ZrB₁₂ in contact with ZnSe (110) was studied in ML-DFT-r2SCAN, where its interface energy E_int equals 1.7 J m⁻².
Within ML-DFT-r2SCAN, HfSi2 on AlGaAs2(110) is found to have an interface energy E_int of 0.8 J m⁻².
TaRh₃ in contact with H-terminated diamond (001) was studied in ML-DFT-r2SCAN, where its interface energy E_int equals 2.7 J m⁻².
Within ML-DFT-r2SCAN, Tl in contact with AlGaN₂ (0001̄) is found to have an interface energy E_int of 2.1 J m⁻².
Within ML-DFT-r2SCAN, LuSi on InAs(001) is found to have an interface energy E_int of -0.2 J m⁻².
Li on AlP(001) was studied in ML-DFT-r2SCAN, where its interface energy E_int equals -1.6 J m⁻².
Within ML-DFT-r2SCAN, TaC in contact with AlAs (001) is found to have an interface energy E_int of 1.5 J m⁻².
Within ML-DFT-r2SCAN, NiSb on GaN(10-10) is found to have an interface energy E_int of 1.7 J m⁻².
Cu2Sb on InP(110) was studied in ML-DFT-r2SCAN, where its interface energy E_int equals 0.6 J m⁻².
MgRh on Ge(110) was studied in ML-DFT-r2SCAN, where its interface energy E_int equals -0.2 J m⁻².
Within ML-DFT-r2SCAN, Zn in contact with diamond (110) is found to have an interface energy E_int of 3.8 J m⁻².
Yb in contact with 3C-SiC (001) was studied in ML-DFT-r2SCAN, where its interface energy E_int equals 1.2 J m⁻².
TiB₂ in contact with SiGe (001) was studied in ML-DFT-r2SCAN, where its interface energy E_int equals 2.3 J m⁻².
Within ML-DFT-r2SCAN, LaTe on InGaAs2(001) is found to have an interface energy E_int of 0.0 J m⁻².
ScZn₁₂ in contact with InAlP₂ (001) was studied in ML-DFT-r2SCAN, where its interface energy E_int equals 0.4 J m⁻².
Within ML-DFT-r2SCAN, Ti₂Ga in contact with BP (110) is found to have an interface energy E_int of 0.8 J m⁻².
Within ML-DFT-r2SCAN, LaSi2 on AlGaN2(0001) is found to have an interface energy E_int of 0.7 J m⁻².
Nb₃Ir in contact with O-terminated diamond (111) was studied in ML-DFT-r2SCAN, where its interface energy E_int equals -3.8 J m⁻².
ScPd in contact with BAs (110) was studied in ML-DFT-r2SCAN, where its interface energy E_int equals 0.1 J m⁻².
Within ML-DFT-r2SCAN, Ti₂N in contact with GaN (0001̄) is found to have an interface energy E_int of 0.0 J m⁻².
ZrTe3 on ZnO(000-1) was studied in ML-DFT-r2SCAN, where its interface energy E_int equals -0.2 J m⁻².
Pt₃Pb in contact with Ge (111) was studied in ML-DFT-r2SCAN, where its interface energy E_int equals -1.1 J m⁻².
Within ML-DFT-r2SCAN, GdSi in contact with Ge (111) is found to have an interface energy E_int of -0.1 J m⁻².
Pt₂Ga₃ in contact with InGaP₂ (110) was studied in ML-DFT-r2SCAN, where its interface energy E_int equals 0.8 J m⁻².